Machine-learning estimates, not calculations

I4/mcm W2B(101) on Fm-3m Cu(111) by ML-r2SCAN+rVV10 -> work of interfacial separation 3.77 J/m^2
P6_3/mmc Lu(0001) grown on Im-3m Li(100) by ML-r2SCAN+rVV10 -> work of interfacial separation 1.46 J/m^2
Rh(001) coating on B-terminated HfB2(0001) by ML-r2SCAN+rVV10 (remark: this method has passed no lab check, and failed one on pairs that react) -> work of separation (WoS) 5.66 J/m^2
Pm-3m TiIr3(100) grown on Pm-3m VTc(110) by ML-r2SCAN+rVV10 -> work of interfacial separation 5.83 J/m^2
I4/mcm Ni2B(110) on I4/mcm TiSb2(112) by ML-r2SCAN+rVV10 -> work of interfacial separation 3.07 J/m^2
I4_1/amd YSi2(103) grown on R-3m Y2C(0001) by ML-r2SCAN+rVV10 -> work of interfacial separation 2.2 J/m^2
P4/mmm NbRu(101) grown on P6_3/mmc AuSn(10-11) by ML-r2SCAN+rVV10 -> work of interfacial separation 3.06 J/m^2
P-6m2 MoP(10-10) on Fd-3m Bi2Ru2O7(100) by ML-r2SCAN+rVV10 -> work of interfacial separation 1.31 J/m^2
Fm-3m CoSi2(111) grown on Pm-3m TiIr3(100) by ML-r2SCAN+rVV10 -> work of interfacial separation 4.68 J/m^2
I4/m Nb5Se4(100) grown on Pcca BiGaO3(100) by ML-r2SCAN+rVV10 (remark: this method failed a lab check: work of separation) -> work of interfacial separation 0.56 J/m^2
F-43m AlSb(110) grown on Fd-3m Bi2Sn2O7(110) by ML-r2SCAN+rVV10 -> work of interfacial separation 0.84 J/m^2
R-3m Bi(0001) grown on I4/mmm In(110) by ML-r2SCAN+rVV10 -> work of interfacial separation 0.57 J/m^2
Cmc2_1 BaZnF4(010) grown on P2_1/m ZrS3(001) by ML-r2SCAN+rVV10 -> work of interfacial separation 0.23 J/m^2
Pnma SnS(100) grown on P4_2/mnm MgH2(101) by ML-r2SCAN+rVV10 -> work of interfacial separation 0.31 J/m^2
P6_3/mcm Zr5Ge3(10-10) grown on Fm-3m YP(100) by ML-r2SCAN+rVV10 -> work of interfacial separation 2.24 J/m^2
P-62m Pt2Ge(10-10) grown on Im-3m Mo(110) by ML-r2SCAN+rVV10 -> work of interfacial separation 4.59 J/m^2